{"compound": "ScSb3S6", "space_group": "Cmc2_1", "method": "ML-r²SCAN", "shear modulus [GPa]": 11.5}
{"compound": "Cu2InAsSe4", "space_group": "Cm", "method": "ML-r2SCAN+rVV10", "bulk modulus [GPa]": 54}
{"compound": "P2_1/c TaON(100) with a F-43m CdS(100) overlayer", "method": "ML-r2SCAN+rVV10 with HSE06 band edges", "valence offset (film less substrate) [eV]": 1.22}
{"compound": "Sc24Ge20SbN3", "space_group": "Pmmm", "system": "(112) surface", "method": "ML-r²SCAN", "work function [eV]": 3.63}
{"compound": "Ta with V in solid solution (550 K)", "method": "ML-r²SCAN", "free energy of segregation to grain boundaries [eV]": -0.36}
{"compound": "Ir(001)–WO3(010) (monoclinic tungsten trioxide type) interface", "method": "ML-r2SCAN+rVV10 with HSE06 band edges", "electron barrier [eV]": 0.05}
{"compound": "interface of ZnxCd1−xTe (x = 0.625) with In0.5625Al0.375Ga0.0625As (substrate: InP(001))", "method": "ML-HSE06 with spin–orbit coupling", "remark": "this method failed a lab check", "electron barrier from the first layer into the second [eV]": -0.79}
{"compound": "LiY3O3N(110) slab", "space_group": "Pm-3m", "method": "ML-r²SCAN", "work function [eV]": 2.41}
{"compound": "SrLa2Ge2S2(10-17) slab", "space_group": "R-3m", "method": "ML-PBEsol", "work function [eV]": 2.97}
{"compound": "In2Te3", "space_group": "Cc", "system": "nitrogen atom occupying a tellurium lattice site (N_Te)", "method": "ML-r2SCAN+rVV10 with HSE06 band edges", "remark": "further charges may be stable", "transition level above valence band (0/-1) [eV]": 0.07}
{"compound": "Cu5ScO4", "space_group": "Immm", "system": "temp. 300 K", "method": "ML-r²SCAN", "isotopically pure lattice thermal conductivity [W/(m K)]": 5.1}
{"compound": "Fd-3m Si(100) with a Fm-3m NaCl(100) overlayer, coincidence cell 4", "method": "ML-r2SCAN+rVV10 with HSE06 band edges", "valence offset (film less substrate) [eV]": -3.77}